At the ML-r2SCAN + spin-orbit coupling level, orthorhombic K<sub>2</sub>MgTe<sub>2</sub> (space group Ibam) shows a spin-splitting parameter α of the valence band of 0.0000 eV Å.
According to ML-r2SCAN + spin-orbit coupling, triclinic C<sub>14</sub>H<sub>6</sub>LaClN<sub>2</sub>O<sub>4</sub> (space group P-1) has a spin-splitting parameter α of the valence band of 0.0000 eV Å.
According to ML-r2SCAN + spin-orbit coupling, monoclinic ordered Mg<sub>0.5</sub>Cd<sub>0.5</sub>O (space group Cm) has a spin-splitting parameter α of the valence band of 0.0897 eV Å.
According to ML-r2SCAN + spin-orbit coupling, hexagonal BaPb<sub>2</sub>(CO<sub>3</sub>)<sub>2</sub>F<sub>2</sub> (space group P6<sub>3</sub>mc) has a spin-splitting parameter α of the valence band of 0.0911 eV Å.
According to ML-r2SCAN + spin-orbit coupling, CsNS2O4F2 (space group P21/c) has a spin-splitting parameter α of the valence band of 0.0000 eV Å.
At the ML-r2SCAN + spin-orbit coupling level, monoclinic ordered BaI<sub>1.5</sub>Cl<sub>0.5</sub> (space group C2/m) shows a spin-splitting parameter α of the valence band of 0.0000 eV Å.
At the ML-r2SCAN + spin-orbit coupling level, monoclinic Rb<sub>2</sub>PbCaF<sub>6</sub> (space group P2<sub>1</sub>/m) shows a spin-splitting parameter α of the valence band of 0.0000 eV Å.
At the ML-r2SCAN + spin-orbit coupling level, tetragonal Cs<sub>5</sub>In(Ta<sub>2</sub>Se<sub>6</sub>)<sub>2</sub> (space group P4<sub>2</sub>/m) shows a spin-splitting parameter α of the valence band of 0.0000 eV Å.
At the ML-r2SCAN + spin-orbit coupling level, monoclinic C<sub>13</sub>H<sub>12</sub>N<sub>4</sub>O<sub>2</sub> (space group P2<sub>1</sub>/m) shows a spin-splitting parameter α of the valence band of 0.0000 eV Å.
At the ML-r2SCAN + spin-orbit coupling level, BaSr2MoN4 (space group Pmn21) shows a spin-splitting parameter α of the valence band of 0.0940 eV Å.
At the ML-r2SCAN + spin-orbit coupling level, LiRb2Ca2Br7 (space group I4/mmm) shows a spin-splitting parameter α of the valence band of 0.0000 eV Å.
At the ML-r2SCAN + spin-orbit coupling level, C4H10F2N6O4Sr (space group P21/c) shows a spin-splitting parameter α of the valence band of 0.0000 eV Å.